ML-PBE0 gives CaHfCl6 (space group R-3) a high-frequency relative permittivity of 2.8.
ML-HSE06 hybrid DFT predicts that monoclinic rubidium ditungstate (space group P2_1/c, no. 14) has a high-frequency relative permittivity of 3.6.
ML-r2SCAN meta-GGA gives the AlN(10-10)–BeAu interface an interface energy of 1.4 J/m2.
ML-r2SCAN+rVV10 with HSE06 band edges gives a film of TaNi2(001) on 4H SiC(11-20) (remark: this method failed a lab check) an n-type Schottky barrier height of 1.6 eV.
ML-r2SCAN meta-GGA predicts that TbYb7Mn8Si8 (space group I4/m) has a free-carrier plasma frequency of 1.0 eV.
ML-r2SCAN+rVV10 predicts that a-ZnGaTaSiOx (Zn:Ga:Ta:Si = 68:12:10:10) (remark: a learned potential made the glass) has a density (d) of 5.6 g cm⁻³.
ML-r2SCAN meta-GGA predicts that trigonal Al16AuCu7 (space group P3, no. 143) has a free-carrier plasma frequency of 5.4 eV.
ML-r2SCAN with HSE06's shift gives a-Si-Ca-O-N (cation ratio Si:Ca = 86:14, N/(N+O) = 0.17) (remark: a learned potential made the glass; this method failed a lab check) a predicted Eg (Tauc) of 5.9 eV.